Properties predicted by machine learning.

- Ba2Be2O(AlO3)2 (P-6c2): ML-r2SCAN electron effective mass 0.50 m_e
- PbCu(SeO3)2 (C2/c): ML-r2SCAN electron effective mass 13.5 m_e
- NaGaCl4 (Pnma): ML-r2SCAN+rVV10 electron effective mass 0.57 m_e
- tetragonal GeTaO4 (I4_1md): ML-r2SCAN+U electron effective mass 1.87 m_e
- tetragonal NpK3F8 (I4/mmm): ML-r2SCAN electron effective mass 28 m_e
- MnSnPbO6 (P-1): ML-r2SCAN electron effective mass 0.36 m_e
- trigonal K2SO3 (P-3m1): ML-r2SCAN electron effective mass 2.06 m_e
- triclinic KMnAs2O8 (P-1): ML-r2SCAN+U electron effective mass 3.4 m_e
- triclinic C17H14NaO5S (P-1): ML-r2SCAN+rVV10 electron effective mass 6.8 m_e
- monoclinic C14H14MnN2O5S2 (C2/c): ML-r2SCAN+rVV10 electron effective mass 5.8 m_e
- trigonal Er2Cs3Br3Cl6 (P-3m1): ML-r2SCAN+rVV10 electron effective mass 1.64 m_e
- triclinic Al2NiS3 (P-1): ML-r2SCAN electron effective mass 1.41 m_e
- triclinic V2MnFrIO7 (P-1): ML-r2SCAN electron effective mass 6.6 m_e
- monoclinic ZrEuSi2O7 (C2): ML-r2SCAN electron effective mass 1.81 m_e
- triclinic CrNiF5 (P-1): ML-r2SCAN+U electron effective mass 2.68 m_e
- KBr (Fm-3m): ML-r2SCAN+rVV10 electron effective mass 0.37 m_e
- monoclinic CrZn4O8 (C2/m): ML-r2SCAN+U electron effective mass 4.9 m_e
- triclinic C12H14ClNO2S (P-1): ML-r2SCAN+rVV10 electron effective mass 7.2 m_e
- monoclinic InSnAlF6 (P2_1): ML-r2SCAN+rVV10 electron effective mass 1.06 m_e
- monoclinic CaBa2C6O6N6 (Cc): ML-r2SCAN electron effective mass 4.4 m_e
- trigonal Bi2Se2IBr (P3m1): ML-r2SCAN+rVV10 electron effective mass 0.30 m_e
- monoclinic CoGdSr2O6 (C2/m): ML-r2SCAN+U electron effective mass 1.35 m_e
- monoclinic ZnLu2F8 (C2/m): ML-r2SCAN+rVV10 electron effective mass 0.58 m_e
- monoclinic Bi2Ca6C3N6F12 (Pm): ML-r2SCAN electron effective mass 1.07 m_e
- cubic CrYF6 (Fm-3m): ML-r2SCAN+U electron effective mass 2.01 m_e
- orthorhombic Ga2SnO4 (Ama2): ML-HSE06 with spin-orbit coupling where it matters, over all directions electron effective mass 0.98 m_e
- cubic PuCs2I6 (Fm-3m): ML-r2SCAN+rVV10 electron effective mass 4.9 m_e
- monoclinic VAl4K8Se8S2 (Cc): ML-r2SCAN+rVV10, without spin-orbit coupling, over all directions electron effective mass 1.16 m_e
- orthorhombic LiGeCl5 (Immm): ML-r2SCAN electron effective mass 0.70 m_e
- BaMoCo4O7 (Cmc21): ML-r2SCAN+U electron effective mass 11.3 m_e
- monoclinic Mo6ZrCs8O24 (C2/m): ML-r2SCAN electron effective mass 12.2 m_e
- monoclinic Ga3RbCl8 (C2/m): ML-r2SCAN+rVV10 electron effective mass 1.68 m_e